Machine-learning estimates, not calculations

Q: What does ML-estimated r2SCAN+rVV10 give for δ-Ni<sub>2</sub>Si(101) with a Mn5Si3-type Y<sub>5</sub>Si<sub>3</sub>(0001) overlayer?
A: The work of separation is 2.9 J/m².

Task: estimate the ML-estimated r2SCAN+rVV10 result for rhombohedral sodium lutetium sulfide (0001) with a B20 PdGa(110) overlayer (remark: this method failed a lab check: work of separation).
Answer: work of separation 0.9 J/m²

Q: What does ML-estimated r2SCAN+rVV10 give for hexagonal aluminum diboride (0001) with a trigonal tantalum hemicarbide (0001) overlayer?
A: The work of separation is 6.6 J/m².

Q: What does ML-estimated r2SCAN+rVV10 give for orthorhombic iron diselenide (101) with a tetragonal nickel fluoride (101) overlayer?
A: The work of separation is 0.4 J/m².

Task: estimate the ML-estimated r2SCAN+rVV10 result for I4/mmm Gd2BiO2(101) on R-3 MnTiO3(01-12) (remark: this method failed a lab check: work of separation).
Answer: work of separation 1.7 J/m²

Task: estimate the ML-estimated r2SCAN+rVV10 result for hexagonal cobalt(0001) with a cubic ZrRu(111) overlayer.
Answer: work of separation 4 J/m²

Q: What does ML-estimated r2SCAN+rVV10 give for Pt<sub>3</sub>Sn(111) on molybdenum disilicide (110) (molybdenum disilicide structure) (remark: this method has passed no lab check, and failed one on pairs that react)?
A: The work of separation is 3.6 J/m².

Q: What does ML-estimated r2SCAN+rVV10 give for C15 NdPt<sub>2</sub>(100) with a tetragonal Ir<sub>3</sub>Si(001) overlayer?
A: The work of separation is 4.3 J/m².

Task: estimate the ML-estimated r2SCAN+rVV10 result for nickel monoaluminide (110) on molybdenum disilicide (110) (molybdenum disilicide structure) (remark: this method has passed no lab check, and failed one on pairs that react).
Answer: work of separation 3.4 J/m²

Q: What does ML-estimated r2SCAN+rVV10 give for hexagonal tungsten mononitride (10-12) with a B2 HoRh(111) overlayer?
A: The work of separation is 4.2 J/m².

Q: What does ML-estimated r2SCAN+rVV10 give for hexagonal Ti<sub>2</sub>GaC(10-10) with a CrB-type tantalum monoboride (001) overlayer?
A: The work of separation is 3.1 J/m².

Q: What does ML-estimated r2SCAN+rVV10 give for Pm-3m PrHg(110) on Fm-3m Mg2Si(110) (remark: this method failed a lab check: work of separation)?
A: The work of separation is 1.6 J/m².

Q: What does ML-estimated r2SCAN+rVV10 give for tetragonal lead titanate (100) with a tantalum nitride (10-10) (P-6m2) overlayer (remark: this method failed a lab check: work of separation)?
A: The work of separation is 0.6 J/m².

Q: What does ML-estimated r2SCAN+rVV10 give for calcium(001) on Ga-terminated Ti<sub>2</sub>GaC(0001) (211 MAX structure) (remark: this method has passed no lab check, and failed one on pairs that react)?
A: The work of separation is 1.9 J/m².

Q: What does ML-estimated r2SCAN+rVV10 give for cubic rubidium hexachlorotellurate (111) with a rhombohedral RbLaO<sub>2</sub>(0001) overlayer?
A: The work of separation is 0.3 J/m².

Q: What does ML-estimated r2SCAN+rVV10 give for P42/mnm ZnF2(110) on I41/amd LuVO4(100)?
A: The work of separation is 1.2 J/m².